In₂Ca₄Te₂Se₅ (P4/mbm), La_Ca, at the allowed chemical potentials that minimize its formation energy by ML-r2SCAN+rVV10 with HSE06 band edges (remark: further charges may be stable) => formation energy with Fermi level at valence band top (charge -1) 3.01 eV